A fitted model's guesses for known or invented materials (not simulated directly).

| Formula | Space group | Theory | Interband ε2 (2 eV) |
|---|---|---|---|
| SrSnAu2Ga | I-4m2 | ML-r2SCAN | 15.7 |
| tetragonal HfCo2Sb | P4/mmm | ML-r2SCAN | 19.5 |